Machine-learning estimates, not calculations

Compound  Symmetry  Case  Theory  Remark  Result
diamond cubic silicon  -  aluminum-vacancy pair (Al_{Si}–V_{Si})  estimated DFT-HSE06  shallow levels aren't counted  transition level above valence band (-1/-2) 1.08 eV
theta-aluminium oxide  -  beryllium-sodium pair (Be_{Al}–Naᵢ)  surrogate DFT-HSE06  shallow levels aren't counted  transition level above valence band (+1/0) 0.42 eV
monoclinic ZrO2  P21/c  F on O's site next to Mn on Zr's site  ML-DFT-HSE06  shallow levels aren't counted  transition level above valence band (0/-1) 2.58 eV
4H-silicon carbide  -  chlorine-nitrogen pair (Cl_{Si}–Nᵢ)  surrogate DFT-HSE06  -  binding energy (positive if they attract) (Fermi level at mid-gap) 2.53 eV